Estimates, from a fitted model

Columns: ML-estimated band gap E_g [eV]; ML-estimated shear modulus [GPa]; ML-estimated Debye temperature [K]; ML-estimated thermal conductivity [W/(m K)]; ML-estimated highest optical phonon frequency [cm⁻¹]
In0.18Ga0.82N, 2.7 99 560 28.4 718
Ba<sub>3</sub>Y<sub>2</sub>Zn<sub>5</sub>O<sub>11</sub>, 3.7 50 380 2.12 647
SbBrO, 3.0 15.1 170 1.48 554
Al7ScO12, 7.4 128 900 7.6 851
orthorhombic LaFeS<sub>3</sub> (space group Pnma), 0.56 33.5 300 1.64 362
BaV<sub>2</sub>Se<sub>0.3</sub>Ge<sub>0.7</sub>O<sub>8</sub>, 2.7 32.2 360 1.93 1000
BaAg<sub>2</sub>SiTe<sub>4</sub>, 1.3 13.2 150 0.52 339
K<sub>3</sub>Bi(PO<sub>4</sub>)<sub>2</sub>, 4.0 23.6 320 1.13 1084
SmSbTe3 (space group R-3m), 0.38 21.0 180 0.73 168
MnCr<sub>3</sub>AsSe<sub>2</sub>O<sub>6</sub>, 1.7 42.9 380 2.34 692
Sr<sub>3</sub>Lu<sub>2</sub>I<sub>2</sub>O<sub>5</sub>, 4.6 32.1 240 1.97 610
Ir<sub>4</sub>SrS<sub>7</sub>, 1.2 69 340 5.1 418
hexagonal Cd<sub>0.9</sub>Mg<sub>0.1</sub>Se (space group P6<sub>3</sub>mc), 2.0 15.0 180 2.92 272
Mn0.2Ni0.8MoN2, 0.68 119 530 14.0 743
BaK<sub>6</sub>O<sub>4</sub>, 3.1 16.4 270 1.45 309
Ga<sub>0.18</sub>In<sub>0.82</sub>As<sub>0.76</sub>Sb<sub>0.24</sub>, 0.35 28.5 240 4.81 237
Sr<sub>3</sub>Ta<sub>2</sub>S<sub>8</sub>, 1.6 26.8 250 0.83 425
SrNa<sub>0.08</sub>S<sub>0.92</sub>O<sub>4</sub>, 7.9 25.8 370 2.03 1187
MgZnSn<sub>2</sub>As<sub>4</sub>, 0.9 27.7 270 3.76 305
Cs2Ge(PSe3)2, 1.9 7.6 140 0.63 438
monoclinic Cu<sub>2</sub>Sn<sub>0.72</sub>Si<sub>0.28</sub>S<sub>3</sub> (space group Cc), 1.3 28.3 300 1.68 495
KCl0.9Br0.1, 8.0 9.1 220 3.65 162
tetragonal In<sub>2</sub>NiSe<sub>4</sub> (space group P-42m), 1.0 16.1 190 2.22 250
K2Lu2As2Se9, 1.7 12.3 170 0.87 279
Ag5P(S2Br)2, 2.5 9.9 150 0.226 516
Ba<sub>2</sub>Ga<sub>2</sub>Se<sub>5</sub>, 2.4 18.8 200 0.75 293
Tl<sub>4</sub>SrF<sub>6</sub>, 4.1 10.9 150 0.61 338
FeH3O8V2, 2.0 32.4 450 2.53 2075
Bi<sub>2</sub>O<sub>0.1</sub>Te<sub>2.9</sub>, 0.20 18.8 160 1.17 172
Cr0.8Mo0.2O3, 1.6 11.9 250 3.40 1062
SnS<sub>0.94</sub>Se<sub>0.06</sub>, 1.1 20.7 220 1.16 276
Cs4Cl2O, 2.7 6.2 120 0.53 272